All results below come from a machine-learned surrogate that estimates what the named method would give; none is a calculation or measurement. Some random noise has been added.

Based on ML-HSE06, the binding energy (energy released when two neutral defects form a neutral pair) for substitutional Sr on the Al site with B occupying one Al site as its nearest neighbour in α-Al2O3 is estimated at 0.8 eV.
According to ML-HSE06, the pair binding energy (energy of the isolated neutral defects minus that of the neutral pair) for a single Mn adatom adjacent to an extra Hf atom on the monolayer in monolayer MoTe2 equals 1.1 eV.
Evaluating the pair binding energy (energy of the isolated neutral defects minus that of the neutral pair) for Pd on the C sublattice immediately neighbouring a single S interstitial in C with ML-HSE06 gives 4.1 eV.
Here the pairwise binding energy for interstitial Ti in the first coordination shell of the Pd-on-Al substitution in Al2O3 (C2/m) (remark: all defects neutral) is given by ML-HSE06 as 6.5 eV.
For a system consisting of an interstitial Cu atom next to one S atom in an interstitial position in zinc-blende GaAs, the ML-HSE06 defect binding energy (pair and separate parts all uncharged, positive means bound) is 1.3 eV.
We consider As at a site normally held by Cd adjacent to one Ni atom in an interstitial position in zinc-blende CdTe, for which the ML-HSE06 neutral binding energy (referenced to the two isolated neutral defects, positive if pairing is favoured) is 1.46 eV.
For a pair of adjacent defects in monolayer MoS2 comprising one F atom in place of a host S atom and an extra W atom on the monolayer (remark: all defects neutral), the binding energy at the ML-HSE06 level of theory is 2.0 eV.
Checked the ML-HSE06 complex binding energy (sum of the two neutral formation energies minus that of the neutral pair) for a single Hf adatom directly beside the O-on-Mo substitution in monolayer MoTe2 and got about 3.70 eV.
For the 1NN complex of an adsorbed Ti atom with an extra Co atom on the monolayer in monolayer MoSe2, the pair binding energy (energy of the isolated neutral defects minus that of the neutral pair) expected from ML-HSE06 is 2.2 eV.
According to ML-HSE06, the defect-pair binding energy (all species neutral, positive for attraction) for Co at an interstitial site and Sc at an interstitial site on neighbouring sites in zinc-blende AlAs equals 1.7 eV.
Entry for the 1NN complex of the Fe-on-Ti substitution with the As_Ti substitutional defect in rutile TiO2: ML-HSE06 association energy (energy released on pairing, with all species neutral) = about 3.31 eV.
The ML-HSE06 functional places the defect-defect binding energy for a single Bi atom replacing P and N at a site normally held by P on neighbouring sites in InP (F-43m) (remark: all defects neutral) at 0.7 eV.
Result for the Ru_Ti substitutional defect and P at a site normally held by Ti on neighbouring sites in anatase TiO2 (remark: all defects neutral), ML-HSE06 level, defect-defect binding energy: about 2.77 eV.
Here the neutral-pair binding energy for Re occupying one Sc site in the first coordination shell of one Ge atom in place of a host Sc atom in bixbyite Sc2O3 is given by ML-HSE06 as 0.5 eV.
For the pair binding energy (neutral charge states, negative if unbound) for Bi occupying one C site next to Au occupying one Si site in 4H-SiC, the ML-HSE06 value is about 3.5 eV.
